Properties predicted by machine learning for possibly hypothetical materials.

In3PdCo2Zr2Hf in Amm2 by ML-DFT (r2SCAN) -> CIELAB lightness L* 79
Zn2FeO3 in Cc by ML-DFT (r2SCAN) -> electron polaron binding energy 49 meV
Tl5S in Cm by ML-DFT (r2SCAN) -> intensity reflection coefficient at 450 nm 56 %
ReCa2O4 in I4/mmm by ML-r²SCAN+U -> me* in the ab plane 0.9 mₑ
Co2LaLiSb2 in P-3m1 by ML-r²SCAN+rVV10 -> imaginary relative permittivity (2nk) at 633 nm 13
BeScON in Pmc21, O on N's site by ML-r²SCAN with HSE06 band edges (remark: further charges may be stable) -> trap depth Ec − Et (+1/0) 0.2 eV
Ti2Nb2In2NO in R3m by ML-DFT (r2SCAN) -> maximum phonon gap width Δω_max 133 1/cm
In9LaCa2 in R-3m by ML-DFT (r2SCAN) -> intensity reflection coefficient at 550 nm 71 %
ThY3Tl3S8 in R-3m by ML-r²SCAN+rVV10 -> me* in the ab plane 0.8 mₑ
BaCaAlGeAs in Fmmm by ML-r²SCAN+rVV10 -> longitudinal sound velocity 4.2 km/s
C9H12Cl4O in P21 by ML-r²SCAN+rVV10 shifted to the HSE06 gap -> optical absorption edge at 1 μm⁻¹ (direct transitions only) 5.4 eV
Rh4ScSr2Si3 in P-4m2 by ML-DFT (r2SCAN) -> intensity reflection coefficient at 450 nm 45 %
In2NiTe2Se2 in R-3 by ML-r²SCAN+rVV10 and r²SCAN -> electron effective mass including polaronic renormalisation 0.6 mₑ
Rb3BO3 in R-3c by ML-DFT (r2SCAN) -> estimated band gap volume deformation potential -4.7 eV
Mg3Zr8ZnCo8 in P4/mbm by ML-DFT (r2SCAN) -> ΔEf with SOC -0.2 eV/atom
Cr2FeSiO6 in R-3, at 300 K by ML-r²SCAN+U -> off-diagonal contribution to lattice thermal conductivity in percent 2
TiMgO3 in R-3 by ML-r²SCAN shifted to the HSE06 gap -> RI (long-wavelength limit) 2.0
C16H14N2O5 in P-1 by ML-r²SCAN+rVV10 shifted to the HSE06 gap -> optical absorption edge at 1 μm⁻¹ (direct transitions only) 3.3 eV
ZnCu2O6 in P-31m by ML-DFT (r2SCAN) -> maximum phonon gap width Δω_max 106 1/cm
La2CN3Cl in Cmmm by ML-r²SCAN+rVV10 -> average phonon frequency 406 1/cm
AlIn2Sb3 in I-4m2, substitutional Sn on the In site by ML-hybrid DFT (HSE06) (remark: further charges may be stable) -> trap depth Ec − Et (+1/0) 0.0 eV
La4Si3Sb in P-421m by ML-DFT (r2SCAN) -> C66 43 GPa
Ce4PS2 in Pmmm by ML-r²SCAN+rVV10 -> C11 113 GPa
Mg2Ni3PtSb4 in P-4m2 by ML-DFT (r2SCAN) -> ρ 7.8 g/cc